Values estimated by a neural network for real and hypothetical materials (not first-principles results):

BeCd₄Mg₇O₁₉Pb₇ [P1] was studied in ML-DFT (r2SCAN), where its electron effective mass m* equals 0.60 m0.

Within ML-DFT (r2SCAN), magnesium dichromate [P1̄] is found to have an electron effective mass m* of 10.7 m0.

Within ML-r2SCAN+rVV10, CaMgO₄ [P2₁/c] is found to have an electron effective mass m* of 1.67 m0.

Within ML-r2SCAN+rVV10, B₁₃Cl₃H₁₂LaN₂ [P1̄] is found to have an electron effective mass m* of 9.1 m0.

Within ML-HSE06 with spin-orbit coupling where it matters, over all directions, DyErHoO₆Y [Ibca] is found to have an electron effective mass m* of 0.53 m0.

Within ML-r2SCAN+rVV10, CdK₂Sb₂Sr [Pmc2₁] is found to have an electron effective mass m* of 0.125 m0.

Within ML-r2SCAN+rVV10, H₄NO₂Sb [P6₂22] is found to have an electron effective mass m* of 0.76 m0.

C12H10Br2O3 [P-1] was studied in ML-r2SCAN+rVV10, where its electron effective mass m* equals 6.8 m0.

AsFrH₂O₄ [Fdd2] was studied in ML-DFT (r2SCAN), where its electron effective mass m* equals 0.46 m0.

Within ML-r2SCAN+U, BaCoNpO5 [P-1] is found to have an electron effective mass m* of 5.6 m0.

Within ML-DFT (r2SCAN), GaInTe₁₂Y₆ [Cmc2₁] is found to have an electron effective mass m* of 0.50 m0.

Within ML-r2SCAN+rVV10, C₅H₇IO [P2₁/c] is found to have an electron effective mass m* of 4.0 m0.

Within ML-r2SCAN+U, Ba2VF8 [Pca21] is found to have an electron effective mass m* of 25.6 m0.

Within ML-r2SCAN+rVV10, Br₈KNpPb₂ [P2/m] is found to have an electron effective mass m* of 15.8 m0.

BaMnO₈V₂ [C2/m] was studied in ML-r2SCAN+U, where its electron effective mass m* equals 4.4 m0.

Within ML-r2SCAN+rVV10, Br₄CsKMg [P2₁/m] is found to have an electron effective mass m* of 0.37 m0.

F₆GaLiSi [P312] was studied in ML-DFT (r2SCAN), where its electron effective mass m* equals 0.98 m0.

Within ML-DFT (r2SCAN), KRbBaPa2O7 [I-42m] is found to have an electron effective mass m* of 14.3 m0.

K2HfBr6 [P-31m] was studied in ML-r2SCAN+rVV10, where its electron effective mass m* equals 5.0 m0.

RbNa2B6O10Cl [P212121] was studied in ML-DFT (r2SCAN), where its electron effective mass m* equals 0.59 m0.

Al₂Ba₂Se₅Tl [R3̄m] was studied in ML-r2SCAN+rVV10, where its electron effective mass m* equals 0.75 m0.

Within ML-DFT (r2SCAN), Al4GaCuF16 [Cc] is found to have an electron effective mass m* of 0.68 m0.

BaF₆InLi [P3̄1c] was studied in ML-DFT (r2SCAN), where its electron effective mass m* equals 0.67 m0.

AgBaSeTe₂Y [C2/m] was studied in ML-r2SCAN+rVV10, where its electron effective mass m* equals 0.50 m0.